Estimates for ideal, clean interfaces

NbPd$_3$(101) [I4/mmm]/K(110) [Im$\bar{3}$m] interface / ML-predicted r2SCAN+rVV10 / work of separation (WoS) 1.47 J m-2
V$_6$Si$_5$(011) [Ibam]/NdPt$_2$(110) [Fd$\bar{3}$m] interface / ML-predicted r2SCAN+rVV10 / work of separation (WoS) 3.39 J m-2
ZrB$_{12}$(100) [Fm$\bar{3}$m]/NdSe(100) [Fm$\bar{3}$m] interface / ML-predicted r2SCAN+rVV10 / work of separation (WoS) 2.12 J m-2
P63/mmc Ta2AlC(0001) on Pbcn BiVO4(010) / ML-predicted r2SCAN+rVV10 (remark: this method failed a lab check: work of separation) / work of separation (WoS) 3.04 J m-2